Neural-network predictions for materials that may not exist (not first-principles results):

Q: What does ML-r2SCAN+rVV10 with HSE06 band edges give for C2/m NbAs2(001) on Fm-3m BaS(100) (remark: this method failed a lab check)?
A: The n-type barrier height is 0.55 eV.

Task: estimate the ML-DFT-r2SCAN result for CrGeRhSc (space group F-43m).
Answer: estimated E_gap 0.00 eV

Task: estimate the ML-r2SCAN+rVV10 result for the (100) surface of IrW3 (space group Pm-3n).
Answer: E_vac − EF 4.77 eV

Q: What does ML-r2SCAN with HSE06 band edges give for a CuTe/ZnO(0001) stack (remark: this method failed a lab check)?
A: The n-type barrier height is -0.53 eV.

Task: estimate the ML-r2SCAN and HSE06 result for MnO8P2Zn2 (space group P-1).
Answer: static dielectric constant κ 7.6

Q: What does ML-r2SCAN with HSE06 band edges give for a ScPd/6H-SiC(0001) stack (remark: this method failed a lab check)?
A: The n-type barrier height is 1.12 eV.

Q: What does ML-r2SCAN+rVV10 give for amorphous 66.7HfO2-27.3La2O3-6Al2O3 (mol%) (remark: a learned potential made the glass)?
A: The formation energy E_f is -3.73 eV atom⁻¹.

Q: What does ML-HSE06 + SOC give for the InAs0.375P0.625/GaSb heterojunction on a (001) InP substrate (remark: this method failed a lab check)?
A: The VBM of InAs0.375P0.625 relative to GaSb is -1.02 eV.

Q: What does ML-r2SCAN+rVV10 give for Ti(0001)/KSnAs(10-10) (remark: this method failed a lab check)?
A: The work of separation W_sep is 1.87 J m-2.

Q: What does ML-DFT-r2SCAN give for a neutral B monovacancy in B4MoZr2 (space group Immm) (B-rich)?
A: The ΔEf is 2.27 eV.

Task: estimate the ML-r2SCAN and r2SCAN+rVV10 result for Ag2GeMgSe4 (space group I-4).
Answer: static dielectric constant κ 9.6

Q: What does ML-r2SCAN+rVV10 with HSE06 band edges give for single-layer PdSe2/WSi2(110) (remark: this method failed a lab check)?
A: The n-type barrier height is 0.87 eV.

Task: estimate the ML-DFT-r2SCAN result for the (211) surface of KNb2O6Ra (space group Fm-3m).
Answer: E_vac − EF 2.90 eV

Q: What does ML-DFT-HSE06 give for As3Bi2K3O12 (space group P2_1/c)?
A: The high-frequency relative permittivity is 3.23.

Task: estimate the ML-DFT-r2SCAN result for amorphous 83TiO2-17BaO (mol%) (remark: a learned potential made the glass).
Answer: static relative permittivity 26.0

Task: estimate the ML-DFT-HSE06 result for K2NaLi3Gd2I12 (space group P21/c).
Answer: high-frequency relative permittivity 3.52

Q: What does ML-HSE06 + SOC give for the GaN/Al0.4375Ga0.5625As0.4375P0.5Sb0.0625 heterojunction on a (001) GaP substrate (remark: this method failed a lab check)?
A: The VBM of GaN relative to Al0.4375Ga0.5625As0.4375P0.5Sb0.0625 is -0.60 eV.

Task: estimate the ML-r2SCAN+rVV10 with HSE06 band edges result for NiF2(100) deposited on cubic GeTe(110).
Answer: VBM of NiF2 relative to GeTe -3.88 eV

Task: estimate the ML-r2SCAN+rVV10 result for NbSe2(0001)/MoSi2(001) (remark: this method failed a lab check).
Answer: work of separation W_sep 1.07 J m-2

Task: estimate the ML-DFT-HSE06 result for Ag2F6InNa (space group Fm-3m).
Answer: estimated E_gap 3.72 eV

Q: What does ML-r2SCAN and r2SCAN+rVV10 give for AgAlTeSe (space group Pc)?
A: The static dielectric constant κ is 8.9.

Task: estimate the ML-DFT-r2SCAN result for Al4Ga2MnPt2Ru (space group I4mm).
Answer: formation energy -0.68 eV atom⁻¹

Q: What does ML-r2SCAN with HSE06's shift give for amorphous La59Bi30Te11 oxide (remark: a learned potential made the glass; this method failed a lab check)?
A: The estimated optical gap E_opt from Tauc extrapolation is 3.42 eV.

Task: estimate the ML-DFT-r2SCAN result for Ca2Au9B36C (space group I4/mmm).
Answer: Drude plasma frequency 2.78 eV